Surrogate-model predictions

## P6/mmm LaGa2(0001) on I4/mmm Cs2HgO2(101)
estimated r2SCAN+rVV10 results
remark: this method failed a lab check: work of separation
work of separation: 1.97 J/m²

## BaMoO<sub>3</sub>(100) [Pm-3m] on top of NiAl(110) [Pm-3m]
estimated r2SCAN+rVV10 results
work of separation: 1.97 J/m²

## P63/mcm Ti5Si3(10-11) on R-3m RbSmSe2(0001)
estimated r2SCAN+rVV10 results
remark: this method failed a lab check: work of separation
work of separation: 0.46 J/m²

## InTaO<sub>4</sub>(010) [P2/c] on top of Na<sub>3</sub>Sb(10-10) [P6<sub>3</sub>/mmc]
estimated r2SCAN+rVV10 results
work of separation: 1.02 J/m²

## ZrSiS(001) [P4/nmm] on top of Ir(100) [Fm-3m]
estimated r2SCAN+rVV10 results
work of separation: 2.5 J/m²

## KNbO<sub>3</sub>(100) [Amm2] on top of NdS<sub>2</sub>(010) [P2<sub>1</sub>/c]
estimated r2SCAN+rVV10 results
work of separation: 0.95 J/m²

## YGa<sub>2</sub>(0001) [P6/mmm] on top of Hf<sub>2</sub>Si(211) [I4/mcm]
estimated r2SCAN+rVV10 results
work of separation: 2.89 J/m²

## Co(111) [Fm-3m] on top of LiPb(10-11) [R-3m]
estimated r2SCAN+rVV10 results
work of separation: 2.05 J/m²

## Im-3m Na(110) on F-43m HoAuSn(110)
estimated r2SCAN+rVV10 results
remark: this method failed a lab check: work of separation
work of separation: 1.2 J/m²

## Rh(111) [Fm-3m] on top of PdSi(101) [Pnma]
estimated r2SCAN+rVV10 results
work of separation: 3.83 J/m²

## Al(111) on VN(001) (rock salt structure)
estimated r2SCAN+rVV10 results
remark: this method has passed no lab check, and failed one on pairs that react
work of separation: 1.44 J/m²

## Lu<sub>2</sub>WO<sub>6</sub>(001) [P2/c] on top of Sc<sub>4</sub>C<sub>3</sub>(110) [I-43d]
estimated r2SCAN+rVV10 results
work of separation: 2.68 J/m²

## NbRu(101) [P4/mmm] on top of Cu(100) [Fm-3m]
estimated r2SCAN+rVV10 results
work of separation: 3.97 J/m²

## Ti<sub>2</sub>O<sub>3</sub>(0001) [R-3c] on top of Pa(110) [I4/mmm]
estimated r2SCAN+rVV10 results
work of separation: 3.39 J/m²

## TiGe<sub>2</sub>(111) [Fddd] on top of Ni(111) [Fm-3m]
estimated r2SCAN+rVV10 results
work of separation: 3.02 J/m²

## NdTe(100) [Fm-3m] on top of YMg(111) [Pm-3m]
estimated r2SCAN+rVV10 results
work of separation: 1.29 J/m²

## P42/mnm IrO2(100) on F-43m ErNiSb(110)
estimated r2SCAN+rVV10 results
remark: this method failed a lab check: work of separation
work of separation: 3.42 J/m²

## In(001) [I4/mmm] on top of AlInN<sub>2</sub>(010) [Pmc2<sub>1</sub>] [wurtzite (10-10)]
estimated r2SCAN+rVV10 results
remark: this method failed a lab check: work of separation
work of separation: 1.62 J/m²

## Fm-3m Pd(111) on P6/mmm AlB2(10-11)
estimated r2SCAN+rVV10 results
work of separation: 4.06 J/m²

## Pm-3m YPd3(100) on P63/mmc K3As(10-11)
estimated r2SCAN+rVV10 results
remark: this method failed a lab check: work of separation
work of separation: 1.45 J/m²

## Ti<sub>2</sub>C(100) [Fd-3m] on top of LaS(100) [Fm-3m]
estimated r2SCAN+rVV10 results
work of separation: 1.61 J/m²

## Pb(001) on Ti-ended Ti2AlN(0001) (211 MAX structure)
estimated r2SCAN+rVV10 results
remark: this method has passed no lab check, and failed one on pairs that react
work of separation: 2.64 J/m²

## Fm-3m Al(110) on Immm V3B4(110)
estimated r2SCAN+rVV10 results
work of separation: 3.15 J/m²

## Nb<sub>3</sub>B<sub>2</sub>(111) [P4/mbm] on top of PtTe<sub>2</sub>(0001) [P-3m1]
estimated r2SCAN+rVV10 results
work of separation: 2.14 J/m²

## VP(10-10) [P6<sub>3</sub>/mmc] on top of Ta<sub>2</sub>C(01-11) [P-3m1]
estimated r2SCAN+rVV10 results
work of separation: 2.91 J/m²

## Ag<sub>3</sub>Sn(100) [Pmmn] on top of HfO<sub>2</sub>(111) [Fm-3m]
estimated r2SCAN+rVV10 results
remark: this method failed a lab check: work of separation
work of separation: 0.59 J/m²

## Ag<sub>2</sub>ZnSnS<sub>4</sub>(001) [I-42m] on top of Cu<sub>2</sub>CdSnS<sub>4</sub>(001) [I-42m]
estimated r2SCAN+rVV10 results
work of separation: 0.98 J/m²

## Nb(111) [Im-3m] on top of W(111) [Im-3m]
estimated r2SCAN+rVV10 results
work of separation: 7.49 J/m²

## TiH<sub>2</sub>(112) [I4/mmm] on top of OsAl<sub>2</sub>(001) [I4/mmm]
estimated r2SCAN+rVV10 results
remark: this method failed a lab check: work of separation
work of separation: 2.3 J/m²

## BiScO<sub>3</sub>(010) [Cc] on top of SnO<sub>2</sub>(100) [P4<sub>2</sub>/mnm]
estimated r2SCAN+rVV10 results
work of separation: 1.94 J/m²

## Pt(100) [Fm-3m] on top of BaPdS<sub>2</sub>(110) [Cmcm]
estimated r2SCAN+rVV10 results
remark: this method failed a lab check: work of separation
work of separation: 1.73 J/m²

## WN(10-12) [P-6m2] on top of ScSe(100) [Fm-3m]
estimated r2SCAN+rVV10 results
work of separation: 2.47 J/m²